A fitted model's guesses

CeIrFe2 (010) in Cmcm, orthorhombic
functional: ML-DFT (r2SCAN)
H adsorption energy (r2SCAN): -0.71 eV

MnAl3 (112) in I4/mmm, tetragonal
functional: ML-RPBE
H adsorption energy (RPBE): -0.04 eV